Values estimated by a neural network

compound & method & remark & predicted optical band gap (Tauc) [eV] \\
\hline
glassy Si21.3Al11.7Hf7.2O29.9N29.9 & ML-r2SCAN with HSE06's shift & a learned potential made the glass; this method failed a lab check & 4.20 \\
glassy barium hafnium silicon oxide (Ba0.5Hf0.37Si0.13O1.5) & ML-r2SCAN with HSE06's shift & a learned potential made the glass; this method failed a lab check & 5.27 \\
glassy titanium silicon tantalum oxide (Ti0.54Si0.27Ta0.19O2.095) & ML-r2SCAN with HSE06's shift & a learned potential made the glass; this method failed a lab check & 4.31 \\
glassy Ga26.3Si13.6Hf2.5O29.4N28.2 & ML-r2SCAN with HSE06's shift & a learned potential made the glass; this method failed a lab check & 3.50 \\
glassy W28.8Si1.8O27.7N41.6 & ML-r2SCAN with HSE06's shift & a learned potential made the glass; this method failed a lab check & 2.81 \\
glassy Hf-Se-Ge (31 at.% Se and 11 at.% Ge, balance Hf) & ML-r2SCAN with HSE06's shift & a learned potential made the glass; this method failed a lab check & 2.60 \\
amorphous La69Hf24Al7 oxide & ML-r2SCAN with HSE06's shift & a learned potential made the glass; this method failed a lab check & 5.24 \\
glassy Al22.8Si11.8Zr6.1O38N21.4 & ML-r2SCAN with HSE06's shift & a learned potential made the glass; this method failed a lab check & 4.09 \\
glassy Sn-Ga-O (cation ratio Sn:Ga = 84:16) & ML-r2SCAN with HSE06's shift & a learned potential made the glass; this method failed a lab check & 2.25 \\
amorphous Si39Mg37Al24 oxide & ML-r2SCAN with HSE06's shift & a learned potential made the glass; this method failed a lab check & 5.79 \\
glassy silicon aluminum titanium oxide (Si0.54Al0.28Ti0.18O1.86) & ML-r2SCAN with HSE06's shift & a learned potential made the glass; this method failed a lab check & 4.54 \\
glassy tantalum bismuth titanium oxide (Ta0.62Bi0.23Ti0.15O2.195) & ML-r2SCAN with HSE06's shift & a learned potential made the glass; this method failed a lab check & 4.20 \\
glassy (Pb0.66Ba0.34)O & ML-r2SCAN with HSE06's shift & a learned potential made the glass; this method failed a lab check & 2.48 \\
glassy boron hafnium titanium tantalum oxide (B0.44Hf0.33Ti0.18Ta0.05O1.805) & ML-r2SCAN with HSE06's shift & a learned potential made the glass; this method failed a lab check & 4.41 \\
amorphous Sb60Si10Te25Se5 & ML-r2SCAN with HSE06's shift & a learned potential made the glass; this method failed a lab check & 0.35 \\
glassy Zr-Ta-Mg-O (cation ratio Zr:Ta:Mg = 84:8:8) & ML-r2SCAN with HSE06's shift & a learned potential made the glass; this method failed a lab check & 5.03 \\
glassy lanthanum hafnium tantalum oxide (La0.44Hf0.36Ta0.2O1.88) & ML-r2SCAN with HSE06's shift & a learned potential made the glass; this method failed a lab check & 5.18 \\
melt-quenched amorphous Sn7Ta3 & ML-r2SCAN with HSE06's shift & a learned potential made the glass; this method failed a lab check & 1.50 \\
amorphous P72Ta17Si11 oxide & ML-r2SCAN with HSE06's shift & a learned potential made the glass; this method failed a lab check & 5.18 \\
glassy Al22.2Si10.3La3.6Hf3.6O48.3N12.1 & ML-r2SCAN with HSE06's shift & a learned potential made the glass; this method failed a lab check & 5.13 \\
glassy lanthanum lead oxide (La0.74Pb0.26O1.37) & ML-r2SCAN with HSE06's shift & a learned potential made the glass; this method failed a lab check & 3.02 \\
glassy hafnium silicon lanthanum oxide (Hf0.56Si0.38La0.06O1.97) & ML-r2SCAN with HSE06's shift & a learned potential made the glass; this method failed a lab check & 5.89 \\
amorphous Te90Lu10 oxide & ML-r2SCAN with HSE06's shift & a learned potential made the glass; this method failed a lab check & 3.62 \\
glassy aluminum hafnium calcium oxide (Al0.48Hf0.34Ca0.18O1.58) & ML-r2SCAN with HSE06's shift & a learned potential made the glass; this method failed a lab check & 5.80 \\